However they are worded, all statements below give machine-learned estimates of the named method's results, not calculations or measurements. Some random noise has been added.

For the Rh(001)/bixbyite-type Sc2O3(110) junction incorporating 1.00 ML of hydrogen (remark: this method failed a lab check: a work of adhesion's change between two substrates), the separation energy per unit area (after relaxation, impurity kept on the side that minimizes the energy) at the ML-predicted r2SCAN+rVV10 level of theory is about 1.17 J m⁻².
Our ML-predicted HSE06 hybrid DFT estimate of the binding energy (positive if they attract) (between neutral defects) for a H–Pt defect pair (H_Ge–Pt_Si) in zinc blende SiGe (an ordered alloy) is about 2.14 eV.
Result for an extra tantalum atom between lattice sites in the interfacial region of Rh2Ge/Si(001) (remark: an idealized interface), ML-predicted r2SCAN meta-GGA level, segregation energy (best interface site versus semiconductor bulk, negative values favour pile-up): about -2.70 eV.
As for Pb(111) in contact with Ti-terminated 211 MAX-type Ti2AlC(0001) across an interface containing 1.2e15 oxygen atoms per square centimetre (remark: not checked against measurements), the relaxed separation work (lower of the values for leaving the impurity on the film or on the substrate) with ML-predicted r2SCAN meta-GGA comes out at 0.52 J m⁻².
The ML-predicted HSE06 hybrid DFT result for the Eb (neutral pair from neutral constituents, energy released on pairing) of C on Si's site next to Se on O's site in α-quartz SiO2 (P3221) is 1.78 eV.
With exchange and correlation described by ML-predicted r2SCAN+rVV10, the relaxed work of separation (impurity left on the energetically preferred surface) for a layer of Pt(001) on a substrate of paratellurite-type TeO2(101) with sulfur impurities at 5.4e14 cm⁻² sandwiched between them (remark: this method failed a lab check: a work of adhesion's change between two substrates) is about 0.49 J m⁻².
